Task: estimate the ML-r2SCAN+rVV10, averaged at 300 K result for Y2MgAl2Si2Te8Se2 (P1).
Answer: mean hole effective mass mh* 1.25 m_0

Q: What does ML-r2SCAN+U give for La2MnHfO6 (P21/c) (remark: without LO-TO splitting)?
A: The ω_max(Γ) is 663 cm^-1.